Estimated by a model fitted to DFT

Crystal; Symmetry; System; Theory; Remark; Result
m-ZrO2; -; potassium in place of one zirconium atom beside a carbon atom occupying an oxygen site; ML-estimated HSE06; -; binding energy (positive if they attract) (Fermi level at mid-gap) 3.94 eV
InGaZnO4; P2/m; Ca in place of one In atom next to Zr at a Zn site, an ordered alloy; surrogate HSE06; -; binding energy (positive if they attract) (Fermi level at mid-gap) 0.7 eV
zincite (ZnO); -; one Cu atom in place of a host Zn atom in the first coordination shell of P substituting for Zn; surrogate HSE06; -; energy released by the reaction Cu_Zn(0) + P_Zn(+1) → Cu_Zn–P_Zn(+1) 0.42 eV
In2O3; -; In-site Fe with an adjacent In vacancy with charge +2, bixbyite; ML-predicted r2SCAN; -; activation energy for migration 2.76 eV
diamond cubic Si; -; first-neighbour pair formed by the Pt-on-Si substitution and interstitial Fe; surrogate HSE06; -; binding energy evaluated at the valence band's top 0.28 eV
rutile GeO2; P42/mnm; Sc_Ge substitutional defect and C on the O sublattice side by side; ML-HSE06; -; binding energy (attraction positive) for C_O(+6) + Sc_Ge(-1) → C_O–Sc_Ge(+5) 3.27 eV
alpha-Al2O3; R-3c; N interstitial paired with Zn on the Al sublattice at nearest-neighbour distance; ML-estimated HSE06; -; equilibrium binding energy at mid-gap -0.19 eV
Hf0.5Zr0.5O2 in hafnia's polar orthorhombic form, with Hf and Zr in alternate (001) planes; -; barium on the hafnium site next to strontium replacing a hafnium atom; ML-predicted HSE06; shallow levels aren't counted; energy of the +1/0 transition above the valence band top 0.69 eV
hexagonal BN; -; Si on B's site next to interstitial N; ML-estimated HSE06; -; binding energy (attraction positive) for Si_B(+1) + N_i(-1) → Si_B–N_i(0) 2.26 eV
4H-SiC; P63mc; Ru-on-C substitution next to an interstitial N atom; ML-HSE06; shallow levels aren't counted; location of ε(0/-1) above the valence band edge 2.58 eV
monoclinic HfO2; -; K_Hf-N_i pair; estimated HSE06; -; binding energy for K_Hf(-3) + N_i(+1) → K_Hf–N_i(-2) 1.83 eV
cubic Y2O3; -; Mn substituting for Y beside Ga at an Y site; ML-predicted HSE06; -; binding energy (positive if they attract) (between neutral defects) 0.41 eV
zinc-blende InP; F-43m; V_In-Na_i pair; estimated HSE06; -; pair binding energy at total charge +1 0.29 eV
2H-WS2; P63/mmc; Si atom occupying a W site next to a Co_i interstitial; surrogate HSE06; -; binding energy (positive if they attract) (between neutral defects) 1.72 eV
wurtzite AlN; -; Zn at a site normally held by Al paired with the Zr_Al substitutional defect at nearest-neighbour distance; ML-estimated HSE06; shallow levels aren't counted; ε(+1/0) above the valence band maximum 0.4 eV
zinc-blende BAs; -; first-neighbour pair formed by interstitial B and one Ba atom in place of a host B atom; ML-predicted HSE06; -; binding energy (positive if they attract) (between neutral defects) 1.56 eV